Hf8NiZn3 (space group P4/mmm) / ML-DFT-r2SCAN / plasma frequency: 3.23 eV